Estimated by a model fitted to DFT

We ran estimated HSE06 hybrid DFT on interstitial H complexed with a Si vacancy defect (Hᵢ–Vac(Si)) in disilicon dinitride oxide (Si₂N₂O) (Cmc2₁, no. 36) and found that its association energy (neutral defects, positive means attraction) is 4.95 eV.
When C migration by the interstitial mechanism in ZrO2 (P42/nmc) (tetragonal, charge 0) is calculated with ML-HSE06 hybrid DFT, the migration barrier is 1.92 eV.
When interstitial Cu complexed with a C-on-O substitution (Cuᵢ–C(O)) in sapphire (aluminium oxide) is calculated with ML-predicted HSE06 hybrid DFT (remark: shallow levels aren't counted), the donor level (+1/0) below E_c is 4.45 eV.
We ran surrogate HSE06 hybrid DFT on diffusion of interstitial Cr in silicon carbide (SiC) (F4̄3m, no. 216) (3C, q=+2) and found that its migration barrier is 3.32 eV.
We ran ML-HSE06 hybrid DFT on interstitial Co complexed with a Ga-on-Al substitution (Coᵢ–Ga(Al)) in 2H-aluminum nitride (remark: shallow levels aren't counted) and found that its triple donor level (+3/+2) above E_v is 0.16 eV.
When interstitial F complexed with a substitutional vanadium impurity in diamond cubic silicon (Fd3̄m, no. 227) is calculated with surrogate HSE06 hybrid DFT, the association energy (Fermi energy at the valence band edge, positive means attraction) is 0.31 eV.
We ran surrogate r2SCAN meta-GGA on diffusion of interstitial Br in zinc(II) sulfide (ZnS) (F4̄3m, no. 216) (zinc-blende, q=+3) and found that its migration barrier is 1.11 eV.
We ran surrogate HSE06 hybrid DFT on interstitial Be next to interstitial Ni in β-Ga2O3 (C2/m) and found that its association energy ((Beᵢ–Niᵢ)⁺⁴ from Beᵢ⁺² + Niᵢ⁺², positive means attraction) is -1.27 eV.